| crystal | space group | case | method | remark | result |
|---|---|---|---|---|---|
| hexagonal SrZr(BO₃)₂ | P6₃/m | - | ML-DFT (r2SCAN) | - | clamped-ion permittivity ε∞ computed with the r2SCAN functional 3.13 |
| monoclinic La₂NiMn | P2₁/m | - | ML-DFT (r2SCAN) | - | K0 39.4 GPa |
| Cs2Ga(NH2)F4 | P21 | (001) surface | ML-DFT (r2SCAN) | - | surface energy per unit area 0.17 J/m² |
| orthorhombic TlMnTe | Pmma | (111) facet | ML-DFT (r2SCAN) | - | E_vac − E_VBM 4.29 eV |
| Cu2CdGeSe2S2 | Fmm2 | Sn on Ge's site | ML-hybrid DFT (HSE06) | further charges may be stable | (0/1−) level relative to the valence band maximum 1.51 eV |
| rhombohedral In₆MoO₁₂ | R3̄ | neutral In vacancy, In-rich conditions | ML-DFT (r2SCAN) | - | defect formation energy 7.49 eV |
| Sr2InGe | Amm2 | - | ML-DFT (PBEsol) | - | estimated electronic band gap 0.00 eV |
| monoclinic Ca₃La₂Ti₁₃In₄O₁₈ | C2/m | - | ML-hybrid DFT (HSE06) | - | estimated electronic band gap 0.00 eV |
| In₀.₃₁₂₅Ga₀.₆₈₇₅As₀.₀₆₂₅Sb₀.₉₃₇₅–InₓAl₁₋ₓSb (x = 0.3125) heterointerface, pseudomorphic on In₀.₃₇₅Al₀.₆₂₅As(001) | - | - | ML-HSE06 with spin–orbit coupling | this method failed a lab check | barrier height for electrons going from In₀.₃₁₂₅Ga₀.₆₈₇₅As₀.₀₆₂₅Sb₀.₉₃₇₅ to In₀.₃₁₂₅Al₀.₆₈₇₅Sb 0.11 eV |
| amorphous silicon-tellurium-selenium (21 at.% Si, 54 at.% Te and 25 at.% Se) | - | - | ML-DFT (r2SCAN) | a learned potential made the glass | low-frequency dielectric constant 12.3 |
| amorphous Zn0.8Ta0.2O1.11N0.12 on GaN | - | - | ML-r²SCAN with hybrid band edges | a learned potential made the glass; this method failed a lab check | conduction band offset (Zn₀.₈Ta₀.₂O₁.₁₁N₀.₁₂ relative to GaN) 0.15 eV |
| KTaₓNb₁₋ₓO₃ (x = 0.25)–PbHfO₃ heterointerface, pseudomorphic on NdScO₃(001) | - | - | an ML model of a dielectric-dependent hybrid with spin–orbit coupling | this method failed a lab check | barrier height for electrons going from KTa₀.₂₅Nb₀.₇₅O₃ to PbHfO₃ 0.99 eV |
| Sr3Tl2Mo4As2O21 | C2/c | (100) surface | ML-DFT (r2SCAN) | - | E_vac − E_VBM 6.74 eV |
| CdₓZn₁₋ₓO (x = 0.125)–GaN heterointerface, pseudomorphic on GaN(0001) | - | - | ML-HSE06 with spin–orbit coupling | this method failed a lab check | barrier height for electrons going from Cd₀.₁₂₅Zn₀.₈₇₅O to GaN 0.68 eV |
| hexagonal Ba₆CoBi₂ | P6̄2m | (101̄0) facet | ML-DFT (r2SCAN) | - | surface energy per unit area 0.37 J/m² |
| orthorhombic Fe₂Sn₃Sb | Fmm2 | - | ML-DFT (r2SCAN) | - | plasma frequency ωp 3.05 eV |
| rhombohedral La₈Te₃ | R3̄m | (011̄5) facet | ML-r²SCAN+D4 | - | surface energy per unit area 0.73 J/m² |
| triclinic K₂Au₂SnS₄ | P1̄ | S-site N, in the growth regime where the defect forms most readily | ML-r²SCAN+rVV10 with HSE06 band edges | further charges may be stable | E_form (EF at midgap) 3.45 eV |
| Hf3ZrO8 | I-42m | Ti on Hf's site | ML-hybrid DFT (HSE06) | further charges may be stable | (0/1−) level relative to the valence band maximum 4.18 eV |
| Y2Mo3O12 | Ia-3d | - | ML-PBE0 | - | high-frequency dielectric constant ε∞ 2.81 |
| orthorhombic Ba₃TaF₁₁ | Cmcm | - | ML-r²SCAN+rVV10 | - | effective hole mass 11.5 m_0 |
| CsAuSe | Cmcm | interstitial H | ML-r²SCAN+rVV10 with HSE06 band edges | further charges may be stable | (0/1−) level relative to the valence band maximum 1.41 eV |
| rhombohedral Sr₂ThO₄ | R3̄ | (101̄7) facet | ML-DFT (r2SCAN) | - | surface energy per unit area 0.88 J/m² |
| triclinic SrAg₂NiV₂O₈ | P1̄ | neutral O vacancy, O-rich conditions | ML-DFT (r2SCAN) | - | defect formation energy 3.75 eV |